Approximate values from a learned model for possibly hypothetical materials (not calculations):

- KCuAsO₄ in I-4, #82: ML-hybrid DFT (HSE06) predicted band gap 3.84 eV
- non-crystalline BiO₀.₄₃₅N₀.₇₁: ML-DFT (r2SCAN) (remark: a learned potential made the glass) static dielectric constant 28.5
- non-crystalline Ge₁₆Sb₃₉S₄₅ (at.%): ML-DFT (r2SCAN) (remark: a learned potential made the glass) static dielectric constant 20.5
- PtSiS₄ in Pnma, #62: ML-r²SCAN+rVV10 mean electron mass 0.80 m_e
- Ra₂IrNbO₆ in Fm-3m, #225: ML-DFT (r2SCAN) static permittivity 22.1
- Pd₄SiSb in Pnma, #62, (001) facet: ML-DFT (r2SCAN) adsorption energy of S by r2SCAN -0.98 eV
- Ta₄AsTe in Pmma, #51: ML-r²SCAN+rVV10 bulk modulus 74 GPa
- InAs₁₋ₓPₓ (x = 0.625)/ZnₓCd₁₋ₓSe (x = 0.6875) (substrate: InP(110)): ML-HSE06 + SOC (remark: this method failed a lab check) electron barrier from the first layer into the second 0.13 eV
- CoSi₂(110)/ML BiOI: ML-r²SCAN+rVV10 with HSE06 band edges (remark: this method failed a lab check) electron barrier -0.26 eV
- Sn(100) on NaTaO3(001) (orthorhombic perovskite structure): ML-r²SCAN+rVV10 with HSE06 band edges electron barrier 0.07 eV
- Rb₂LiSbS₄ in P2₁/c, #14: ML-r²SCAN+rVV10 predicted band gap 2.52 eV
- Co(0001) deposited on WSi₂(101): ML-r²SCAN+rVV10 (remark: this method failed a lab check) work of separation 4.05 J/m²